We used a machine-learned model to estimate what the named method would give for every value below; these are not calculations or measurements. Some random noise has been added.

At the ML-r2SCAN level, the relaxed separation work for an overlayer of Cr(110) on rock salt-type NbN(110) with 1.0e15 F atoms per square centimetre at the buried interface (remark: not checked against measurements) is 1.07 J/m².
The ML-r2SCAN value of the relaxed work of separation (impurity left on the energetically preferred surface) for TiO2(100) (rutile structure) coated with Co(0001), with Mn at a dose of 6.2e14 cm^-2 at the boundary (remark: not checked against measurements) is 1.5 J/m2.
Method: ML-r2SCAN; property: film-substrate work of separation (including relaxation, with the impurity remaining on the surface where it is more stable); structure: an interface holding S at 3/4 monolayer coverage between Ru(0001) and V-ended aluminium diboride-type VB2(0001) (remark: not checked against measurements); value: about 1.23 J/m².
Within ML-r2SCAN+rVV10, the work of separation (relaxed separated slabs minus the joined interface, per unit area, with the impurity on its preferred side) for CuPd(110) in contact with zircon-type YVO4(100) across an interface containing B at a dose of 1.2e15 cm^-2 (remark: this method failed a lab check: a work of adhesion's change between two substrates) comes to 0.9 J/m².
Within the ML-r2SCAN approximation, the work of adhesion (energy per area to part the interface into relaxed surfaces, leaving the impurity where the energy is lower) for the interface between Cu(001) and C-ended WC(0001) (tungsten carbide structure) containing N at 9.8 atoms per nm² (remark: not checked against measurements) takes the value 2.47 J/m².
Density functional theory with ML-r2SCAN+rVV10 puts the relaxed work of separation for an interface holding N at 0.45 monolayer coverage between Ag(001) and Ta-ended 211 MAX-type Ta2AlC(0001) (remark: this method has passed no lab check, and failed one on pairs that react) at about 2.1 J/m².
Q: What is the ML-r2SCAN impurity-modified work of separation for Cr(110) on HfO2(-111) (baddeleyite structure) with 0.50 ML of F between them (remark: not checked against measurements)? A: about 0.6 J/m².
Property: relaxed interfacial work of separation; system: the AgMg(110)/ZnTiO3(0001) (ilmenite structure) interface after the addition of 0.83 ML of F (remark: not checked against measurements); ML-r2SCAN value: 1.0 J/m².
What does ML-r2SCAN give for the impurity-modified work of separation of Ta(110) on N-ended ε-Fe2N-type Ta2N(11-21) with C at 1 monolayer coverage where the two meet (remark: not checked against measurements)? 1.4 J/m2.
For the film-substrate work of separation (including relaxation, with the impurity remaining on the surface where it is more stable) of the Os(0001)-on-rhenium diboride-type ReB2(11-20) interface carrying 10.7 O atoms per square nanometre (remark: not checked against measurements), ML-r2SCAN yields 1.68 J/m2.
For an overlayer of Pd(111) on HfO2(111) (baddeleyite structure) with 7.2 atoms/nm² of B at the buried interface (remark: this method failed a lab check: a work of adhesion's change between two substrates), ML-r2SCAN+rVV10 gives the relaxed film-substrate work of separation as about 1.04 J/m2.
What does ML-r2SCAN+rVV10 give for the relaxed work of separation of a layer of Nb(110) on a substrate of CaF2(111) (fluorite structure) with a sheet density of 9.4e14 N atoms per cm² sandwiched between them (remark: this method failed a lab check: a work of adhesion's change between two substrates)? about 0.70 J/m2.
Property: separation energy per unit area (after relaxation, impurity kept on the side that minimizes the energy); system: the Cu(111)/MoO2(100) (tugarinovite structure) boundary decorated with B at 11.0 atoms per nm² (remark: not checked against measurements); ML-r2SCAN value: 2.0 J/m².
For an interface holding 9.7e14 atoms/cm² of Cl between TiN(001) and SiO2(0001) (quartz structure) (remark: not checked against measurements), the ML-r2SCAN work of adhesion (energy per area to part the interface into relaxed surfaces, leaving the impurity where the energy is lower) is 0.1 J/m².
Using ML-r2SCAN, we find that the relaxed work of separation (impurity left on the energetically preferred surface) for a film of Sn(100) on TiSi(210) (FeB structure) with a sheet density of 4.1e14 B atoms per cm² at the interface (remark: not checked against measurements) is about 1.50 J/m2.
Going by ML-r2SCAN+rVV10, the work of separation after relaxation for an interface holding a sheet density of 5.7e14 F atoms per cm² between TiN(001) and La-ended La2SiO5(010) (X1 oxyorthosilicate structure) (remark: this method failed a lab check: a work of adhesion's change between two substrates) should be about 2.0 J/m2.
Using ML-r2SCAN+rVV10, we find that the impurity-modified work of separation for the Ir(111)/ZnGa2O4(001) (spinel structure) interface with 2.9 atoms/nm² of S (remark: this method failed a lab check: a work of adhesion's change between two substrates) is about 0.7 J/m2.
